Estimates for ideal, clean interfaces

1. Im-3m Li(100)/I4<sub>1</sub>/amd TiO<sub>2</sub>(112): estimated r2SCAN+rVV10 (remark: this method failed a lab check: work of separation) ideal work of separation (W<sub>sep</sub>) 1.53 J/m^2
2. Pnma Ru<sub>4</sub>Si<sub>3</sub>(001)/P6<sub>3</sub>/mmc CuS(0001): estimated r2SCAN+rVV10 ideal work of separation (W<sub>sep</sub>) 2.22 J/m^2
3. P6<sub>3</sub>/mmc Zr(10-10)/P-3m1 CaCd<sub>2</sub>P<sub>2</sub>(10-11): estimated r2SCAN+rVV10 (remark: this method failed a lab check: work of separation) ideal work of separation (W<sub>sep</sub>) 2.18 J/m^2
4. F-43m GaP(110)/F-43m SiGe(110): estimated r2SCAN+rVV10 ideal work of separation (W<sub>sep</sub>) 2.6 J/m^2